According to ML-DFT-r2SCAN, a (100)-oriented surface of tetragonal Cu<sub>7</sub>CoAl<sub>14</sub>Mn<sub>7</sub> (I4) has a F adsorption energy (r2SCAN) of -1.51 eV.

According to ML-RPBE, a (100)-oriented surface of monoclinic MoEu<sub>2</sub>KO<sub>6</sub> (C2/m) has a DFT-RPBE adsorption energy E<sub>ads</sub> of O of 1.64 eV.

According to an ML model of the study of adsorption in HSE06 (starting from r²SCAN's structures), a (0001)-oriented surface of trigonal PtCuAsO<sub>6</sub> (P-31c) has a HSE06 adsorption energy of OH of 1.74 eV.

At the ML-RPBE level, a (010)-oriented surface of orthorhombic WNb<sub>3</sub>Ba<sub>6</sub>F<sub>9</sub> (Cmce) shows a DFT-RPBE adsorption energy E<sub>ads</sub> of H of -0.08 eV.

According to an ML model of the study of adsorption in HSE06+D4 (starting from r²SCAN's structures), the (011) surface of Sc3ZnGa3 (C2/m) has a H* adsorption energy ΔE<sub>ads</sub> (hybrid DFT, HSE06+D4) of -0.75 eV.

At the ML-DFT-r2SCAN level, a (103)-oriented surface of tetragonal Sn<sub>2</sub>Cu<sub>2</sub>Ti (I4/mmm) shows a H adsorption energy (r2SCAN) of -0.23 eV.

At the ML-RPBE level, a (131)-oriented surface of orthorhombic NiCaGe<sub>2</sub> (Cmcm) shows a DFT-RPBE adsorption energy E<sub>ads</sub> of H of -0.05 eV.

At the ML-RPBE level, a (10-1)-oriented surface of monoclinic Ta<sub>5</sub>ZrC<sub>2</sub> (C2/m) shows a DFT-RPBE adsorption energy E<sub>ads</sub> of O of -2.84 eV.

At the ML-RPBE level, a (103)-oriented surface of tetragonal Y<sub>2</sub>Ca<sub>8</sub>Te<sub>7</sub>Se<sub>7</sub> (P4mm) shows a DFT-RPBE adsorption energy E<sub>ads</sub> of H of 0.15 eV.

At the ML model of the study of adsorption in HSE06 (starting from r²SCAN+rVV10's structures) level, a (001)-oriented surface of tetragonal RuLaGeH (P4/nmm) shows a HSE06 adsorption energy of CO of -1.05 eV.

At the ML model of the study of adsorption in HSE06+D4 (starting from r²SCAN's structures) level, a (10-11)-oriented surface of rhombohedral Cu<sub>3</sub>AuZr<sub>2</sub> (R-3m) shows a ΔE<sub>ads</sub>(OH) at the HSE06-D4 level of -1.95 eV.

According to ML-DFT-r2SCAN, a (21-30)-oriented surface of trigonal Ag<sub>3</sub>Ge<sub>2</sub> (P-3m1) has a H adsorption energy (r2SCAN) of 0.13 eV.

According to an ML model of the study of adsorption in HSE06+D4 (starting from r²SCAN's structures), a (130)-oriented surface of orthorhombic Sn<sub>3</sub>Ga<sub>2</sub>Y<sub>3</sub> (Cmcm) has a H* adsorption energy ΔE<sub>ads</sub> (hybrid DFT, HSE06+D4) of -0.57 eV.

At the ML-RPBE level, a (0001)-oriented surface of rhombohedral Sn<sub>4</sub>BaO<sub>8</sub> (R-3m) shows a DFT-RPBE adsorption energy E<sub>ads</sub> of N of 2.49 eV.

According to ML-RPBE, the (100) surface of Sc6Y6ReAu11Sn12 (Pm) has a DFT-RPBE adsorption energy E<sub>ads</sub> of S of -1.82 eV.

According to an ML model of the study of adsorption in HSE06+D4 (starting from r²SCAN's structures), a (10-11)-oriented surface of rhombohedral Ru<sub>3</sub>MoTb<sub>2</sub> (R-3m) has a Cl* adsorption energy ΔE<sub>ads</sub> (hybrid DFT, HSE06+D4) of -2.76 eV.

According to an ML model of the study of adsorption in HSE06+D4 (starting from r²SCAN's structures), a (100)-oriented surface of tetragonal Bi<sub>13</sub>SbIr<sub>4</sub>Au<sub>5</sub> (I4/mmm) has a H* adsorption energy ΔE<sub>ads</sub> (hybrid DFT, HSE06+D4) of -0.35 eV.

At the ML model of the study of adsorption in HSE06 (starting from r²SCAN's structures) level, a (102)-oriented surface of tetragonal Pd<sub>4</sub>YCa<sub>3</sub> (P4/mmm) shows a HSE06 adsorption energy of CO of -1.22 eV.

At the ML-RPBE level, a (100)-oriented surface of monoclinic GaTlK<sub>2</sub>I<sub>4</sub> (P2/m) shows a ΔE<sub>ads</sub>(OH) at the RPBE level of 1.06 eV.

According to ML-DFT-r2SCAN, a (100)-oriented surface of cubic PtFe<sub>3</sub> (Pm-3n) has a F adsorption energy (r2SCAN) of -1.44 eV.

At the ML-RPBE level, SrCdO₂(101) (Pnma) shows a DFT-RPBE adsorption energy E<sub>ads</sub> of H of -0.31 eV.

At the ML model of the study of adsorption in HSE06+D4 (starting from r²SCAN's structures) level, a (001)-oriented surface of tetragonal ZnRh<sub>2</sub>W (P4/mmm) shows a H* adsorption energy ΔE<sub>ads</sub> (hybrid DFT, HSE06+D4) of -0.61 eV.

According to ML-DFT-r2SCAN, a (100)-oriented surface of monoclinic Ti<sub>4</sub>InO<sub>4</sub> (C2/m) has a H adsorption energy (r2SCAN) of -0.50 eV.

According to an ML model of the study of adsorption in HSE06 (starting from r²SCAN's structures), the (40-3) surface of Lu2NiGe6 (C2/m) has a ΔE_H* (HSE06) of -0.36 eV.

According to ML-DFT-r2SCAN, a (10-17)-oriented surface of rhombohedral CuMn<sub>3</sub>Y<sub>2</sub> (R-3m) has a r2SCAN-calculated adsorption energy E<sub>ads</sub> for OH of -2.38 eV.

According to an ML model of the study of adsorption in HSE06 (starting from r²SCAN+rVV10's structures), a (010)-oriented surface of monoclinic Ga<sub>2</sub>InAs<sub>3</sub> (Cc) has a ΔE_S* (HSE06) of 0.15 eV.

At the ML-DFT-r2SCAN level, a (105)-oriented surface of tetragonal Rh<sub>2</sub>Ag<sub>28</sub>Co<sub>4</sub>Mg<sub>14</sub>Ac<sub>7</sub>Rb (I4/mmm) shows a r2SCAN-calculated adsorption energy E<sub>ads</sub> for CO of -1.94 eV.

According to ML-RPBE, the ThCr2Si2-type NdCo₂Si₂(001) surface has a ΔE<sub>ads</sub>(CH<sub>3</sub>) at the RPBE level of 0.51 eV.

According to an ML model of the study of adsorption in HSE06 (starting from r²SCAN's structures), the (10-11) surface of YCo3B2 (P6/mmm) has a ΔE_Cl* (HSE06) of -2.32 eV.

At the ML-DFT-r2SCAN level, a (010)-oriented surface of orthorhombic NbYO<sub>4</sub> (Pnn2) shows a S adsorption energy (r2SCAN) of 0.97 eV.

At the ML-RPBE level, a (01-11)-oriented surface of trigonal Sc<sub>3</sub>Pd<sub>2</sub> (P-3m1) shows a DFT-RPBE adsorption energy E<sub>ads</sub> of N of -2.34 eV.

At the ML-RPBE level, the (101) surface of LiPdO2 (Pm) shows a ΔE<sub>ads</sub>(CO) at the RPBE level of -1.01 eV.